A fitted model's guesses:

crystal  space group  method  result
LiCs3Cl6  #14  ML-r²SCAN+rVV10  effective mass of a hole (m*h) 10.2 m₀
La2Re2O7  #2  ML-r²SCAN, averaged at 300 K, over all directions  avg. mh* 4.4 m₀
MgRhO3  C2/m  ML-r²SCAN, averaged at 300 K, over all directions  avg. mh* 3.4 m₀
YAg2SbS4  #74  ML-r²SCAN+rVV10  effective mass of a hole (m*h) 0.33 m₀
C9H19Br2N3O5Pt  #2  ML-r²SCAN+rVV10  effective mass of a hole (m*h) 11.0 m₀
GeAs2O7  #14  ML-r²SCAN+U  effective mass of a hole (m*h) 8.9 m₀
C3Cu7BrN6  #12  ML-r²SCAN+rVV10  effective mass of a hole (m*h) 1.58 m₀
Bi2MgF12  P-1  ML-r²SCAN+U  effective mass of a hole (m*h) 21.1 m₀
Li8Be6H7Cl13  #186  ML-r2SCAN  effective mass of a hole (m*h) 9.0 m₀
Pr2Te3O12  P-3m1  ML-r2SCAN  effective mass of a hole (m*h) 5.3 m₀
N18H14S  C2/c  ML-r²SCAN+rVV10  effective mass of a hole (m*h) 12.9 m₀
AlIn2Ag3Pb3F18  #102  ML-r2SCAN  effective mass of a hole (m*h) 14.4 m₀
Fe3(MoO4)2(OH)5·2H2O  #1  ML-r²SCAN+U+rVV10  effective mass of a hole (m*h) 7.7 m₀
La3CuGeS7  #173  ML-r2SCAN  effective mass of a hole (m*h) 1.70 m₀
Sr2TiMnO6  #1  ML-r²SCAN+U  effective mass of a hole (m*h) 2.15 m₀
LiMgTa2S4Br7  #198  ML-r²SCAN+rVV10  effective mass of a hole (m*h) 11.5 m₀
CaSn3Te4  Pm-3m  ML-r²SCAN+rVV10  effective mass of a hole (m*h) 0.120 m₀
Li3Mn2USe6  #12  ML-r2SCAN  effective mass of a hole (m*h) 1.42 m₀
NaScSe2  #166  ML-HSE06 with spin-orbit coupling where it matters, averaged at 300 K, over all directions  HSE06 mean hole effective mass mh* 0.57 m₀
Rb3SeS2  #189  ML-r²SCAN+rVV10  effective mass of a hole (m*h) 2.86 m₀
AlHfRuIn  #216  ML-r2SCAN  effective mass of a hole (m*h) 0.60 m₀
CsGaNpSe3  #63  ML-r²SCAN+rVV10  effective mass of a hole (m*h) 1.22 m₀
Au2TaI6  #225  ML-r²SCAN+rVV10  effective mass of a hole (m*h) 2.19 m₀
Zn4B6O12Se  #217  ML-r2SCAN  effective mass of a hole (m*h) 5.2 m₀
In4TeSe6  #174  ML-r²SCAN+rVV10  effective mass of a hole (m*h) 1.83 m₀
KLiS4  C2/c  ML-HSE06 with spin-orbit coupling where it matters, averaged at 300 K, over all directions  HSE06 mean hole effective mass mh* 1.93 m₀
MgV2(AsO4)2(OH)2  #2  ML-r²SCAN+U  effective mass of a hole (m*h) 8.4 m₀
Ca5GeBi2  Pnma  ML-r²SCAN+rVV10, averaged at 300 K  avg. mh* 0.49 m₀
BaLaSiN3  #64  ML-r2SCAN  effective mass of a hole (m*h) 1.33 m₀
BaTa6TePbO20  #3  ML-r2SCAN  effective mass of a hole (m*h) 5.2 m₀
C5H3MgO3  P21/c  ML-r²SCAN+rVV10  effective mass of a hole (m*h) 6.8 m₀
InAl2BiSb2  P3m1  ML-r²SCAN+rVV10  effective mass of a hole (m*h) 0.310 m₀